These calculated values have been blurred a little, so none is exact

GaP [F-43m], interstitial K diffusion, zinc-blende, charge +1 / approximate r2SCAN / activation energy for migration (in all three dimensions): 0.94 eV
La2O3 [P-3m1], 0 state of the interstitial Sn atom, hexagonal / approximate r2SCAN / rate-limiting migration barrier (within the (0 0 1) plane): 0.77 eV